Estimates, from a fitted model

At ambient conditions the ML-estimated thermal conductivity of Pr0.98Sb0.567Bi0.243Te1.21 is 1.49 W/(m K).
At ambient conditions the ML-estimated volume resistivity of NaAl0.99Ga0.01Si is 2000 μΩ cm.
At ambient conditions the ML-estimated thermal conductivity of KGe2P3 is 9.1 W/(m K).
At ambient conditions the ML-estimated shear modulus of Mn3Tl2(SiO4)3 is 32.6 GPa.
At ambient conditions the ML-estimated volume per atom of Rb2GeH12S2O14 is 11.3 Å³.
At ambient conditions the ML-estimated formation enthalpy per atom of EuNa2Ta3O10 is -3.08 eV/atom.
At ambient conditions the ML-estimated a-axis lattice constant of BaHg4Te5 [F-43m] is 8.45 Å.
At ambient conditions the ML-estimated volume per atom of H2CdGeO4 is 12.0 Å³.